Estimates from a network trained on simulations for possibly hypothetical materials (not simulated directly):

Crystal; Theory; Remark; Unrelaxed work of adhesion [J/m^2]
BaMo on amorphous HfSiO4; ML-DFT-r2SCAN; a learned potential made the glass; 2.28
a-HfO2/crystalline Ni3Tc interface, with 2 interfacial O atoms per nm²; ML-DFT-r2SCAN; a learned potential made the glass; 2.24
crystalline TaCrN2 on amorphous ZrO2 with 2 O/nm² between them; ML-DFT-r2SCAN; a learned potential made the glass; 3.52
a-Al2O3/crystalline Ni3Ti interface; ML-DFT-r2SCAN; a learned potential made the glass; 2.98
a-HfSiO4/Sc3Os interface; ML-DFT-r2SCAN; a learned potential made the glass; 2.89
a-Al2O3/Al3Si interface; ML-DFT-r2SCAN; a learned potential made the glass; 1.84
a-Al2O3/Y3Ba interface; ML-DFT-r2SCAN; a learned potential made the glass; 3.04
a-ZrO2/largely disordered TaLu interface; ML-DFT-r2SCAN; a learned potential made the glass; 5.03